Be2HgTe3 (space group Cc), Te-on-Hg antisite / ML-r2SCAN+rVV10 with HSE06 band edges (remark: further charges may be stable) / transition level below conduction band (+1/0): 1.77 eV
Zr18Co28In3 (space group I4/mmm) / ML-r2SCAN / Debye temperature: 382 K
CdIn5Ga4 (space group P4/mmm) / ML-r2SCAN / interband ε2 (0.5 eV): 147
Cs2ScNiS4 (space group Fddd) / ML-r2SCAN+rVV10 / electron mass (along c): 12.8 m_e
LaRhSb11 (space group C2/m) / ML-r2SCAN / interband ε2 (0.5 eV): 57
ordered TiSn0.5Si0.5 (space group P2_1/m), neutral Si vacancy, Si-rich / ML-r2SCAN / unrelaxed formation energy: 2.84 eV
BeCdGeS3 (space group P4/mbm), at 300 K / ML-r2SCAN / frequency below which heat is carried (50%): 44.3 cm-1
SrTm2Hf9Zr4Sc2 (space group P-62m) / ML-r2SCAN / states at Fermi level: 0.82 per eV per atom